Calculated results with some random noise added

approximate HSE06 gives the nearest-neighbour configuration of Sc substituting for Hf and one Sr atom in place of a host Hf atom in monoclinic HfO2 (remark: the host may rearrange around Sc_Hf–Sr_Hf(-1)) a transition level for -1/-3 relative to the VBM of 2.16 eV.

approximate HSE06 predicts that a single Na atom replacing Zn and a vacancy left by a missing S atom side by side in zinc-blende ZnS (F-43m) has a position of the +1/-1 level above the VBM of 2.5 eV.

approximate r2SCAN predicts that the +2 state of the interstitial Sn atom in Si2N2O (Cmc21) (orthorhombic) has a migration barrier (along [0 0 1]) of 0.84 eV.

approximate HSE06 gives N on the O sublattice directly beside Al substituting for Zn in crystalline InGaZnO4, with Ga and Zn ordered in rows (remark: Al_Zn–N_O(+5) has rearranged away from the named sites; Al_Zn–N_O(+5) may not be converged; the host may rearrange around Al_Zn–N_O(+5); N_O(+4) may not be converged) a binding energy for Al_Zn(+1) + N_O(+4) → Al_Zn–N_O(+5) of -2.06 eV.

approximate r2SCAN predicts that mobile interstitial C carrying total charge +4 in Al2O3 (R-3c) (corundum) (remark: r2SCAN's barrier changed by +0.65 eV from the smaller supercell to the larger, so it may not be converged in the cell's size) has an activation energy for migration (in all three dimensions) of 3.73 eV.

approximate HSE06 gives the Si vacancy paired with Mg at a site normally held by Si at nearest-neighbour distance in 4H-SiC (P63mc) (remark: Mg_Si–v_Si(0) can rearrange into a lower defect; Mg_Si–v_Si can rearrange into a lower defect; v_Si can rearrange into a lower defect) a fixed-charge binding energy for Mg_Si(0) + v_Si(0) → Mg_Si–v_Si(0) of 1.26 eV.

approximate HSE06 predicts that the Si_As substitutional defect paired with the As vacancy at nearest-neighbour distance in zinc-blende BAs (remark: Si_As–v_As(-1) can rearrange into a lower defect; Si_As–v_As(-2) can rearrange into a lower defect) has a -1/-2 level below the conduction band minimum of 0.29 eV.

approximate HSE06 predicts that Si in place of one In atom paired with a Ga vacancy in In0.5Ga0.5As, with In and Ga in alternate (001) planes (the real alloy is mostly random) (remark: Si_In–v_Ga(0) may not be converged; Si_In–v_Ga can rearrange into a lower defect; v_Ga can rearrange into a lower defect) has a binding energy (positive if they attract) (Si_In(+1) + v_Ga(-1) → Si_In–v_Ga(0)) of 0.31 eV.

approximate r2SCAN predicts that Ag substituting Co and migrating via a Co vacancy in Co (hcp) has a migration barrier (within the (0 0 1) plane) of 0.82 eV.

approximate HSE gives vanadium migration by the interstitial mechanism in AlAs (F-43m) (zinc-blende, charge 0, unpaired electrons: 5) a migration barrier in all three dimensions of 0.94 eV.

approximate HSE06 predicts that the Si_As substitutional defect in the first coordination shell of N occupying one As site in zinc-blende GaAs has a binding energy of the complex formed via N_As(0) + Si_As(-1) → N_As–Si_As(-1) of 0.65 eV.

approximate r2SCAN gives mobile interstitial Cu [+1] in TiO2 (anatase) a diffusion barrier (in all three dimensions) of 0.55 eV.